{"formula": "SrCo(SO3)2", "sg": "No. 62", "xc": "ML-r²SCAN+U", "electron band mass [mₑ]": 24.2}
{"formula": "Sr2O(AsO4)", "sg": "No. 15", "xc": "ML-r2SCAN", "electron band mass [mₑ]": 4.3}
{"formula": "Tl2BaPu2O7", "sg": "I4/mmm", "xc": "ML-r2SCAN", "electron band mass [mₑ]": 9.5}
{"formula": "LiBa3TeF5", "sg": "No. 129", "xc": "ML-r2SCAN", "electron band mass [mₑ]": 0.73}